## CuS(0001) [P6_3/mmc]/RbBr(110) [Fm-3m]
ML-r²SCAN+rVV10 with HSE06 band edges results
remark: this method failed a lab check
ΦBn: 2.0 eV

## Re(10-10) [P6_3/mmc]/RbHgF3(110) [Pm-3m]
ML-r²SCAN+rVV10 with HSE06 band edges results
remark: this method failed a lab check
ΦBn: 0.2 eV

## Au(110) [Fm-3m]/CdSe(110) [F-43m]
ML-r²SCAN+rVV10 with HSE06 band edges results
remark: this method failed a lab check
ΦBn: 0.2 eV

## Cmcm NiB(010) on Fm-3m CdF2(110)
ML-r²SCAN+rVV10 with HSE06 band edges results
remark: this method failed a lab check
ΦBn: 1.0 eV